Estimated by a model fitted to DFT

At the ML-HSE06 level, Ga on interstitial sites carrying total charge +1 in SrTiO3 (tetragonal) shows an energy barrier for diffusion (excluding formation) of 0.78 eV.

At the ML-estimated r2SCAN level, In in interstitial configuration in charge state +1 in SiC (P63mc) (4H) shows a migration barrier of 2.38 eV.

According to estimated HSE06, Co migration by the interstitial mechanism in LaAlO3 (R-3c) (rhombohedral, charge +2) has a hopping barrier for long-range diffusion of 2.28 eV.

According to ML-predicted r2SCAN, interstitially diffusing S [+2] in GaSb (zinc-blende) has a migration enthalpy of 1.13 eV.

At the surrogate r2SCAN level, mobile interstitial Te [+2] in TiO2 (anatase) shows a migration energy of 1.21 eV.

According to surrogate r2SCAN, Pd_i carrying total charge +2 in ZnO (wurtzite) has a migration energy of 0.98 eV.

At the surrogate r2SCAN level, Be migration by the vacancy mechanism in ZnS (F-43m) (zinc-blende, on Zn's site, paired with a vacancy of Zn, charge -2) shows a migration enthalpy of 1.57 eV.

At the ML-estimated r2SCAN level, Ti(i) carrying total charge +4 in AlN (P63mc) (wurtzite) shows a migration enthalpy of 2.23 eV.